Estimated by a model fitted to DFT

Crystal & Method & Remark & Work of interfacial separation [J m⁻²] \\
\hline
I4/mmm NbGa$_3$(112)/P6$_3$mc zinc oxide (10$\bar{1}$0) & surrogate r²SCAN+rVV10 & this method failed a lab check: work of separation & 1.57 \\
Fm-3m Co(100) on Pm-3m AuZn(111) & surrogate r²SCAN+rVV10 & - & 3.16 \\
Fm$\bar{3}$m thorium mononitride (100)/P$\bar{3}$m1 CaZn$_2$As$_2$(10$\bar{1}$1) & surrogate r²SCAN+rVV10 & this method failed a lab check: work of separation & 1.06 \\
P$\bar{6}$m2 tungsten carbide (11$\bar{2}$0)/P6$_3$/mcm Sc$_5$Ge$_3$(10$\bar{1}$0) & surrogate r²SCAN+rVV10 & - & 3.68 \\
P4/mmm PdHg(101) on Im-3m W(100) & surrogate r²SCAN+rVV10 & - & 3.53 \\
P6$_3$/mmc molybdenum ditelluride (0001)/R$\bar{3}$m Ca$_2$Pt$_3$O$_8$(0001) & surrogate r²SCAN+rVV10 & - & 0.42 \\
P6$_3$/mcm Y$_5$Si$_3$(10$\bar{1}$0)/Pmc2$_1$ InGaN$_2$(010) [wurtzite (10-10)] & surrogate r²SCAN+rVV10 & this method failed a lab check: work of separation & 2.68 \\
Pm$\bar{3}$m Ba$_3$SnO(110)/Pnma sodium magnesium fluoride (001) & surrogate r²SCAN+rVV10 & this method failed a lab check: work of separation & 0.46 \\